Machine-learning estimates for possibly hypothetical materials

1. Zr3Ir2Sn3 (space group P-62m): ML-GGA-PBEsol phonon-limited resistivity at 300 K 36.4 μΩ cm
2. HfP (space group P63/mmc): ML-r²SCAN phonon-limited resistivity at 300 K 29.7 μΩ cm
3. Pd3W (space group P63/mmc): ML-r²SCAN phonon-limited resistivity at 300 K 31.1 μΩ cm
4. Al4PtSr (space group Cmcm): ML-GGA-PBEsol phonon-limited resistivity at 300 K 19.7 μΩ cm
5. Si3Ag8Au (space group R-3m): ML-r²SCAN phonon-limited resistivity at 300 K 13.1 μΩ cm
6. Tc7Al2U4Ge6B (space group R3m): ML-GGA-PBEsol phonon-limited resistivity at 300 K 173 μΩ cm
7. Ga2BaSi2 (space group I4/mmm): ML-r²SCAN phonon-limited resistivity at 300 K 24.7 μΩ cm
8. AlSc8Y16Si13 (space group Fmmm): ML-r²SCAN phonon-limited resistivity at 300 K 146 μΩ cm
9. AuPdMo2DyNa (space group I4/mmm): ML-r²SCAN phonon-limited resistivity at 300 K 27.3 μΩ cm
10. NbTi4CSe4 (space group I4/mmm): ML-r²SCAN phonon-limited resistivity at 300 K 66 μΩ cm
11. ZrAuZnSn (space group Pmmm): ML-r²SCAN phonon-limited resistivity at 300 K 15.8 μΩ cm
12. Ni2LaB (space group R-3m): ML-r²SCAN phonon-limited resistivity at 300 K 26.6 μΩ cm
13. Sc21Ni2P2Pt6S8 (space group P4/nmm): ML-r²SCAN phonon-limited resistivity at 300 K 81 μΩ cm
14. Zr6Hf2N (space group P-3m1): ML-r²SCAN phonon-limited resistivity at 300 K 85 μΩ cm
15. Sc2Ti6N (space group P42/mnm): ML-r²SCAN phonon-limited resistivity at 300 K 115 μΩ cm
16. Co17Y8B4 (space group R-3m): ML-r²SCAN phonon-limited resistivity at 300 K 76 μΩ cm
17. Re2Sc3GeB2 (space group I4cm): ML-r²SCAN phonon-limited resistivity at 300 K 72 μΩ cm
18. Pd2CuZn2Al4Y3 (space group Pmm2): ML-r²SCAN phonon-limited resistivity at 300 K 27.4 μΩ cm
19. Pt8Pd2Ni2Ga21Ca14 (space group P6/mmm): ML-r²SCAN phonon-limited resistivity at 300 K 39.2 μΩ cm
20. AlCo2Y (space group Fm-3m): ML-GGA-PBEsol phonon-limited resistivity at 300 K 24.5 μΩ cm
21. ZnCo4Ti (space group Im-3m): ML-r²SCAN phonon-limited resistivity at 300 K 28.5 μΩ cm
22. VNb2TeSe3 (space group P-3): ML-PBEsol + spin-orbit coupling phonon-limited resistivity at 300 K 199 μΩ cm
23. In3Ba4Na (space group Pmmm): ML-r²SCAN phonon-limited resistivity at 300 K 79 μΩ cm
24. Cu2RuLa2 (space group C2/m): ML-r²SCAN phonon-limited resistivity at 300 K 76 μΩ cm